Estimates for ideal, clean interfaces

1. yttrium monosilicide (001) [Cmcm] grown on Cr3C (001) [Pnma]: ML-r2SCAN+rVV10 work of separation 3.42 J/m²
2. BaNbO3 (100) [Pm-3m] grown on NbIr3 (100) [Pm-3m]: ML-r2SCAN+rVV10 work of separation 4.21 J/m²